ML-DFT (r2SCAN) predicts that the (110) surface of V2Fe3Ni3 [Pmmm] has a work function Φ of 4.3 eV.
ML-r2SCAN+rVV10 gives 1L zirconium nitride chloride supported on cadmium(0001) an unrelaxed interfacial cleavage energy of 0.4 J/m2.
ML-hybrid DFT (HSE06) predicts that the point defect Li_Ca in takedaite (calcium orthoborate) (remark: further charges may be stable) has an acceptor ionization energy (0/1-) of 0.7 eV.
ML-HSE06 with spin-orbit coupling where it matters, averaged at 300 K, over all directions predicts that InZnPS [R3m] has a HSE06 mean hole effective mass mh* of 0.5 m_e.
ML-DFT (r2SCAN) gives Sn4NiLa2 (0001) [R3] a work function Φ of 3.4 eV.
ML-r2SCAN+rVV10 gives EuRbCl3 [Cmcm] a conduction-band effective mass of 0.5 m_e.
ML-DFT (r2SCAN) gives Mg6Zr4ScCu5Sn2 [Pmm2] a predicted band gap Eg of 0.0 eV.
ML-r2SCAN+rVV10 gives Sc6Cu2Ga [Immm] a bulk modulus B0 of 78 GPa.
ML-DFT (r2SCAN) gives a crystalline NbBe/a-ZrO2 gate stack (remark: a learned potential made the glass; this method failed a lab check) a gate electrode EWF of 3.7 eV.
ML-r2SCAN+rVV10 gives Fm-3m Cu(110) on P-43m Cu3VS4(110) (remark: this method failed a lab check) an ideal work of separation (W_sep) of 1.6 J/m2.
ML-DFT (r2SCAN) predicts that Pb3Ir on amorphous SiO2 (remark: a learned potential made the glass) has a work of separation with slabs frozen at the interface geometry of 0.1 J/m2.
ML-r2SCAN+rVV10 with HSE06 band edges gives the point defect N_Te in InMg2AgTe4 [I-42m] (defect formation energy minimized over growth conditions) (remark: further charges may be stable) a formation energy (EF = Eg/2) of 2.6 eV.
ML-r2SCAN+rVV10 gives 1L tungsten disulfide supported on tantalum carbide (100) an unrelaxed interfacial cleavage energy of 0.6 J/m2.
ML-r2SCAN+rVV10 predicts that the (11-2) surface of Y5ZrS4 [P2/m] has a work function Φ of 2.9 eV.
ML-r2SCAN with HSE06 band edges predicts that interstitial N in ZnS [P63mc] (in the growth that favours it most) (remark: further charges may be stable) has a formation energy (EF = Eg/2) of 4.5 eV.
ML-DFT (r2SCAN) gives a neutral O vacancy in Gd3AlO6 [Cmc21] (O-rich) a formation enthalpy of 6.7 eV.